Estimates from a network trained on simulations for materials that may not exist (not calculations)

According to ML-GGA-PBEsol, the NaY3CuPd3Si4 (10-10) surface (P6_3/mmc) has a surface energy γ of 1.45 J m-2.

According to ML-r²SCAN, CrCoZn (Cmcm) has a bare plasma frequency ω_pl of 2.90 eV.

According to ML-r²SCAN, Nb0.55Ti0.34Ge0.11O2.27 glass (remark: a learned potential made the glass) has a static dielectric constant of 22.9.

According to ML-r2SCAN+rVV10, Cs2GeCd2S4 (C2/m) has an effective mass (holes) of 1.55 m0.